Values estimated by a neural network (not calculations):

crystal & method & remark & mass density (ρ) [g/cm^3] \\
\hline
non-crystalline Ca77Si10P13 & ML-DFT (r2SCAN) & a learned potential made the glass & 2.05 \\
(HfO2)0.449(TiO2)0.427(Ta2O5)0.124 glass & ML-r2SCAN+rVV10 & a learned potential made the glass & 7.14 \\
glassy Si$_{0.73}$Zn$_{0.27}$O$_x$ & ML-r2SCAN+rVV10 & a learned potential made the glass & 2.79 \\
(Ga2O3)0.555(TeO2)0.319(La2O3)0.126 glass & ML-r2SCAN+rVV10 & a learned potential made the glass & 5.40 \\
non-crystalline Fe83Ta2B15 & ML-DFT (r2SCAN) & a learned potential made the glass & 7.75 \\
Hf8Sb49Se43 glass & ML-r2SCAN+rVV10 & a learned potential made the glass & 5.85 \\
(SiO2)0.69(MgO)0.31 glass & ML-r2SCAN+rVV10 & a learned potential made the glass & 2.52 \\
Mo25Ti10Nb7B58 glass & ML-DFT (r2SCAN) & a learned potential made the glass & 6.93 \\
amorphous Ti53P47 oxide & ML-r2SCAN+rVV10 & a learned potential made the glass & 3.12 \\
amorphous As7Se69S15Nb9 & ML-r2SCAN+rVV10 & a learned potential made the glass & 4.04 \\
non-crystalline Fe63Y9B28 & ML-DFT (r2SCAN) & a learned potential made the glass & 6.60 \\
amorphous Zr83Al17 oxide & ML-r2SCAN+rVV10 & a learned potential made the glass & 5.21 \\
Zr9Te10S81 glass & ML-r2SCAN+rVV10 & a learned potential made the glass & 2.84 \\
Sn12Sb9Se79 glass & ML-r2SCAN+rVV10 & a learned potential made the glass & 4.74 \\
amorphous B73Mg19Hf8 oxide & ML-r2SCAN+rVV10 & a learned potential made the glass & 2.93 \\
(Al2O3)0.258(ZnO)0.485(In2O3)0.136(B2O3)0.121 glass & ML-r2SCAN+rVV10 & a learned potential made the glass & 4.47 \\
(Ta2O5)0.493(ZrO2)0.507 glass & ML-r2SCAN+rVV10 & a learned potential made the glass & 7.04 \\
(SiO2)0.726(B2O3)0.204(Nb2O5)0.07 glass & ML-r2SCAN+rVV10 & a learned potential made the glass & 2.36 \\
(HfO2)0.44(BaO)0.33(WO3)0.23 glass & ML-r2SCAN+rVV10 & a learned potential made the glass & 6.93 \\
non-crystalline Nb63Co19B18 & ML-DFT (r2SCAN) & a learned potential made the glass & 8.09 \\
amorphous Zn60In34Ge6 oxide & ML-r2SCAN+rVV10 & a learned potential made the glass & 6.04 \\
Fe45B23N32 glass & ML-DFT (r2SCAN) & a learned potential made the glass & 5.71 \\
amorphous Zr69Ti17Sc14 oxide & ML-r2SCAN+rVV10 & a learned potential made the glass & 5.08 \\
Co47Si41B12 glass & ML-DFT (r2SCAN) & a learned potential made the glass & 6.35 \\
amorphous Hf66Mo21B13 oxide & ML-r2SCAN+rVV10 & a learned potential made the glass & 7.54 \\
amorphous Ba60Si20Ti20 oxide & ML-r2SCAN+rVV10 & a learned potential made the glass & 4.74 \\
(Li2O)0.313(GeO2)0.507(P2O5)0.179 glass & ML-r2SCAN+rVV10 & a learned potential made the glass & 3.28 \\
non-crystalline W75Mg14B11 & ML-DFT (r2SCAN) & a learned potential made the glass & 15.06 \\
non-crystalline Co82Fe10Al8 & ML-DFT (r2SCAN) & a learned potential made the glass & 8.26 \\
amorphous Al58Nb32Ta10 oxide & ML-r2SCAN+rVV10 & a learned potential made the glass & 4.38 \\
(HfO2)0.414(ZrO2)0.402(Al2O3)0.183 glass & ML-r2SCAN+rVV10 & a learned potential made the glass & 6.46 \\
amorphous Si74Zr14P12 oxide & ML-r2SCAN+rVV10 & a learned potential made the glass & 2.59 \\